Values estimated by a neural network for possibly hypothetical materials

At the ML-r2SCAN+rVV10 level, In7Na3K4Se12 in Cmme, #67 shows a mean lattice thermal conductivity with one isotope of each element at 300 K by the Boltzmann equation in r2SCAN of 0.52 W/(m K).
At the ML model of an optimally tuned hybrid with spin-orbit coupling level, HfCs2O3 in Cmcm, #63 shows an estimated band gap of 6.53 eV.
At the ML-r2SCAN level, NaErP4O12 in P21/c (remark: 4f levels left out) shows an estimated band gap of 6.56 eV.
According to ML-RPBE, the (10-11) surface of Ti2InB2 in P-6m2 has an adsorption energy of O by RPBE of -2.17 eV.